ML-r²SCAN predicts that Sc5Pt2Te2 in Cmce has an incompressibility K of 78 GPa.
ML-r²SCAN gives LaScSe3 in Cmcm an incompressibility K of 71 GPa.
ML-r²SCAN gives Ta3AsIr8O20 in Cmcm, orthorhombic an incompressibility K of 254 GPa.
ML-r²SCAN predicts that GaCo5Mg in P4/mmm, tetragonal has an incompressibility K of 132 GPa.
ML-r²SCAN predicts that TcSn2Ge2Pt in P3m1, trigonal has an incompressibility K of 106 GPa.
ML-r²SCAN gives Ni4Ti5Sb4 in I4/m, tetragonal an incompressibility K of 130 GPa.
ML-r²SCAN predicts that Pt4Pd4Co in I4/mmm, tetragonal has an incompressibility K of 219 GPa.
ML-r2SCAN+rVV10 predicts that C12H16NiSb2S8 in P-1 has an incompressibility K of 13 GPa.
ML-r²SCAN predicts that AuV2N in R-3m, rhombohedral has an incompressibility K of 192 GPa.
ML-r²SCAN predicts that In5MnLa in P4/mmm, tetragonal has an incompressibility K of 54 GPa.
ML-r²SCAN gives Y3As2 in P4/mbm, tetragonal an incompressibility K of 77 GPa.
ML-r²SCAN predicts that TaNiNaSe4 in Imma, orthorhombic has an incompressibility K of 37 GPa.
ML-r²SCAN gives Sr3In16Ga8Co4Ni2 in P-1 an incompressibility K of 66 GPa.
ML-r²SCAN predicts that AlGaCo4Sc2 in P4/mmm, tetragonal has an incompressibility K of 131 GPa.
ML-r²SCAN predicts that KNiSn3(SN)6 in P312 has an incompressibility K of 22 GPa.
ML-r²SCAN gives CsScAu in P4/nmm an incompressibility K of 16 GPa.
ML-r2SCAN+rVV10 gives Pd12H8AsN2Ag3Sn in P-1, triclinic an incompressibility K of 115 GPa.
ML-r²SCAN predicts that Ga4Sc2Ca3 in C2/m, monoclinic has an incompressibility K of 45 GPa.
ML-r²SCAN gives Fe4BiCoS8 in F-43m, cubic an incompressibility K of 75 GPa.
ML-r²SCAN gives Ir4NiZn3Mn in P4mm, tetragonal an incompressibility K of 222 GPa.
ML-r²SCAN predicts that CaZnSi2P4 in I-4 has an incompressibility K of 68 GPa.
ML-r²SCAN gives Ta3SiAs in Cmcm, orthorhombic an incompressibility K of 204 GPa.
ML-r²SCAN predicts that Pd4NiSc5 in P4/mmm, tetragonal has an incompressibility K of 121 GPa.
ML-r²SCAN gives Cu2Mg5 in Ibam, orthorhombic an incompressibility K of 53 GPa.
ML-r²SCAN gives Co8Cr4La in I4/mmm, tetragonal an incompressibility K of 119 GPa.
ML-r2SCAN+U gives TaMoNiO6 in P42nm, tetragonal an incompressibility K of 214 GPa.
ML-r²SCAN predicts that C5H6OS2 in P21/c, monoclinic has an incompressibility K of 11 GPa.
ML-r²SCAN predicts that PtGa2ZnLa in I-4m2, tetragonal has an incompressibility K of 99 GPa.
ML-r²SCAN gives La4Ag2Se in C2/m an incompressibility K of 46 GPa.
ML-r²SCAN gives Zn2Ni in Immm, orthorhombic an incompressibility K of 141 GPa.
ML-r2SCAN+rVV10 predicts that C8H6Br2Cl2CuN4 in P21/c has an incompressibility K of 16 GPa.
ML-r²SCAN predicts that Sb5Pd2Al5 in C2/m has an incompressibility K of 70 GPa.